Estimates, from a fitted model

For each compound: ML-estimated band gap [eV]; ML-estimated Vickers hardness [gigapascals]; ML-estimated bulk modulus [GPa]
Si0.59Ge0.41 | 1.01 9.3 90
Ho2 O10 Sr1 Zr3 | 5.13 12.4 160
Cu0.78In0.88Ga0.12Te2 | 1.01 1.76 38
In2SiSe | 1.09 2.73 55
Sm1.85Dy0.15O3 | 4.93 7.6 140
Eu6 Se13 Y3 | 1.19 2.25 64
Ba2 Mo1 O5 | 3.48 4.46 64
Na2Ga2Sn0.6Ti0.4O6 | 3.84 4.87 80